Surrogate-model predictions

1. ferroelectric orthorhombic HfO2, nearest-neighbour configuration of Si at a site normally held by Hf and I substituting for O: ML-predicted HSE06 (remark: shallow levels aren't counted) ε(+1/-1) − E_V 4.98 eV
2. 4H-SiC, substitutional Al on the C site and O on the C sublattice on neighbouring sites: surrogate HSE06 binding energy for E_F pinned at the conduction band's bottom 1.12 eV